Estimates, from a fitted model

The ML-estimated elastic constant C12 of the Pt-Ir compound Pt0.95Ir0.05 lies near 220 GPa.